# Machine-learning estimates for materials that may not exist

When the amorphous SiO2/HfO2 interface modified by an oxide layer of 75 at.% Y and 25 at.% Na on a cation basis is calculated with ML-r2SCAN meta-GGA (remark: a learned potential made the glass; this method failed a lab check; the HfO2 is largely crystalline), the threshold voltage shift is -0.820 V. We ran ML-r2SCAN meta-GGA on amorphous SiO2/HfO2 with an oxide layer of 75% W and 25% Yb (remark: a learned potential made the glass; this method failed a lab check; the HfO2 is largely crystalline) and found that its threshold voltage shift is -0.144 V. When amorphous SiO2/HfO2 with an oxide layer of 75% U and 25% Be is calculated with ML-r2SCAN meta-GGA (remark: a learned potential made the glass; this method failed a lab check; the HfO2 is largely crystalline), the threshold voltage shift is -0.142 V. We ran ML-r2SCAN meta-GGA on the amorphous SiO2/HfO2 interface modified by an oxide layer of 50 at.% Pb and 50 at.% Ti on a cation basis (remark: a learned potential made the glass; this method failed a lab check; the HfO2 is largely crystalline) and found that its threshold voltage shift is -0.487 V. We ran ML-r2SCAN meta-GGA on the amorphous SiO2/HfO2 interface modified by an oxide layer of 75 at.% Y and 25 at.% Tl on a cation basis (remark: a learned potential made the glass; this method failed a lab check; the HfO2 is largely crystalline) and found that its threshold voltage shift is -0.619 V. We ran ML-r2SCAN meta-GGA on the amorphous SiO2/HfO2 interface modified by an oxide layer of 75 at.% Sc and 25 at.% Ta on a cation basis (remark: a learned potential made the glass; this method failed a lab check; the HfO2 is largely crystalline) and found that its threshold voltage shift is -0.100 V. We ran ML-r2SCAN meta-GGA on the amorphous SiO2/HfO2 interface modified by an oxide layer of 75 at.% Ga and 25 at.% Ba on a cation basis (remark: a learned potential made the glass; this method failed a lab check; the HfO2 is largely crystalline) and found that its threshold voltage shift is -0.409 V. We ran ML-r2SCAN meta-GGA on amorphous SiO2/HfO2 with an oxide layer of Ra, at 3.6×10¹⁴ cations/cm² (remark: a learned potential made the glass; this method failed a lab check; the HfO2 is largely crystalline) and found that its threshold voltage shift is -1.120 V. When the amorphous SiO2/HfO2 interface modified by an oxide layer of 75 at.% P and 25 at.% W on a cation basis is calculated with ML-r2SCAN meta-GGA (remark: a learned potential made the glass; this method failed a lab check; the HfO2 is largely crystalline), the threshold voltage shift is -0.462 V. We ran ML-r2SCAN meta-GGA on amorphous SiO2/HfO2 with an oxide layer of 75% Ta and 25% Pr (remark: a learned potential made the glass; this method failed a lab check; the HfO2 is largely crystalline) and found that its threshold voltage shift is -0.241 V. We ran ML-r2SCAN meta-GGA on amorphous SiO2/HfO2 with an oxide layer of 75% Ca and 25% Lu (remark: a learned potential made the glass; this method failed a lab check; the HfO2 is largely crystalline) and found that its threshold voltage shift is -0.737 V. We ran ML-r2SCAN meta-GGA on the amorphous SiO2/HfO2 interface modified by an oxide layer of 50 at.% Tm and 50 at.% Te on a cation basis (remark: a learned potential made the glass; this method failed a lab check; the HfO2 is largely crystalline) and found that its threshold voltage shift is -0.443 V.